Surrogate-model predictions for known or invented materials:

[ML-r2SCAN meta-GGA] Cd2Zn9Cs4FrF33 (P-3): bulk modulus K = 57 GPa
[ML-r2SCAN meta-GGA] Hf15Li2Ge3 (P42/n): bulk modulus K = 108 GPa
[ML-r2SCAN meta-GGA] Na2ScCd11InGa2 (P21/m): bulk modulus K = 47.8 GPa
[ML-HSE06 on a learned potential's paths] HfSr2O4 (Pbam), v(O) migration, ion charge: -2, path: the easiest: diffusion energy barrier = 0.68 eV
[ML-r2SCAN meta-GGA] SnYOS2 (P4/nmm): bulk resistivity at room temperature = 30.4 uOhm cm
[ML-r2SCAN+rVV10] amorphous Si54La25Bi12Ni9 oxide (remark: a learned potential made the glass): Young modulus = 69 GPa
[ML-r2SCAN meta-GGA] amorphous Hf0.73Al0.23Ti0.04Ox (remark: a learned potential made the glass): ε(0) = 17.3
[ML-r2SCAN meta-GGA] Cd3Cs4F10 (I4/mmm): mh = 2.00 mₑ
[an ML model of a dielectric-dependent hybrid+SOC] KSb0.5Nb0.5O3–potassium tantalate heterointerface on PrScO3(001) (remark: this method failed a lab check): hole barrier from KNb0.5Sb0.5O3 into KTaO3 = -0.17 eV
[ML-HSE06+SOC] AlP0.8125As0.1875–AlP0.1875As0.8125 heterointerface on GaAs(001) (remark: this method failed a lab check): hole barrier from AlAs0.1875P0.8125 into AlAs0.8125P0.1875 = -0.20 eV
[ML-r2SCAN+rVV10 with HSE06 band edges] platinum silicide (101) (Pnma)/zirconia (111) (P21/c) interface (remark: this method failed a lab check): electron injection barrier = 1.52 eV
[ML-r2SCAN+D3] amorphous Ge–Si–Te–Se (12 at.% Ge, 9 at.% Si, 35 at.% Te and 44 at.% Se) (remark: a learned potential made the glass): estimated Eg (without band tails) = 1.34 eV
[ML-r2SCAN+rVV10] C16H12CdN6O4 (C2/c): mh = 10.0 mₑ
[ML-r2SCAN meta-GGA] half-Heusler MgLiAs: low-frequency dielectric constant = 11.3
[ML-DD-RSH-CAM with spin-orbit coupling] V2SnTiO8 (I-4m2): estimated band-gap energy = 2.35 eV
[ML-r2SCAN+rVV10 with HSE06 band edges] InCdAgSe3 (Cm), Pt dopant on a Se site, growth conditions most conducive to defect formation (remark: further charges may be stable): defect formation energy with EF halfway between the VBM and CBM = 2.22 eV
[ML-r2SCAN+D3] amorphous Ge–Si–Se (6 at.% Ge, 16 at.% Si and 78 at.% Se) (remark: a learned potential made the glass): estimated Eg (without band tails) = 1.90 eV
[ML-r2SCAN meta-GGA] AlMg2NiSe4 (Pmn21), (110) facet: ionization energy = 5.05 eV
[ML-r2SCAN meta-GGA] CoRh2Ba3 (P21/c): plasma frequency = 1.43 eV
[ML-HSE06 hybrid DFT] SnNaN (P63mc): clamped-ion dielectric permittivity ε(∞) = 7.06
[an ML model of a dielectric-dependent hybrid+SOC] Ba0.5Sr0.5Sn0.5Ti0.5O3–potassium tantalate heterointerface on SrTiO3(001) (remark: this method failed a lab check): hole barrier from Ba0.5Sr0.5Sn0.5Ti0.5O3 into KTaO3 = -0.02 eV
[ML-HSE06 hybrid DFT] Hf2TiSi3Ag6O15 (P21/m): clamped-ion dielectric permittivity ε(∞) = 4.02
[ML-r2SCAN meta-GGA] Cd7Mg4CaSe12 (C2/m): low-frequency dielectric constant = 22.4
[ML-r2SCAN+rVV10] Sc2BiAs (R-3m), neutral Sc vacancy, Sc-rich: formation enthalpy = 3.77 eV
[ML-r2SCAN meta-GGA] Be2Ni2K2Si3O11 (P3m1) (remark: without LO-TO splitting): highest optical phonon frequency at Γ = 1117 cm-1
[ML-r2SCAN+rVV10] osmium (0001) on a V-terminated aluminium diboride-type vanadium diboride (0001) substrate (remark: this method failed a lab check): work of separation = 6.31 J m-2
[an ML model of the study of a defect (r2SCAN, against HSE06's band edges)] Bi6SeO12 (R-3), Si dopant on a Bi site (remark: further charges may be stable): defect formation energy (DFE) with EF at the center of the band gap, under defect-favoring growth conditions = 2.44 eV
[ML-r2SCAN+rVV10] BiSnCa2 (P4/mmm): plasma frequency = 6.46 eV
[ML-HSE06+SOC] Al0.625Ga0.375P0.375Sb0.625–Mg0.6875Zn0.3125Se heterointerface on In0.625Al0.375As(001) (remark: this method failed a lab check): electron barrier from Al0.625Ga0.375P0.375Sb0.625 into Zn0.3125Mg0.6875Se = -0.12 eV
[an ML model of a learned potential] amorphous Si73Sc19La8 oxide: mass density = 2.77 g/cc
[ML-r2SCAN meta-GGA] amorphous In-O-N (N/(N+O) = 0.77) (remark: a learned potential made the glass): ε(0) = 19.5
[ML-HSE06 hybrid DFT] Al5P3Te3 (Cc): estimated band-gap energy = 1.44 eV